A fitted model's guesses for known or invented materials (not first-principles results).

When monoclinic Tb₁₆Fe₃Sb₄Ru (P2/c) is calculated with ML-r²SCAN (remark: 4f moments left out), the magnon bandwidth is 195 meV. When orthorhombic La₂SrGa₂ (Immm) is calculated with ML-r²SCAN, the reflectance (550 nm) is 55.4 %.